Machine-learning estimates, not calculations

Crystal; Space group; System; Functional; Remark; Result
polar orthorhombic HfO2; -; Mo_Hf substitution paired with W replacing a Hf atom; surrogate HSE06; shallow levels aren't counted; ε(-1/-2) above the valence band maximum 4.8 eV
wurtzite AlN; P63mc; C on N's site next to Sr on Al's site; ML-estimated HSE06; shallow levels aren't counted; transition level for +2/0 relative to the VBM 1.13 eV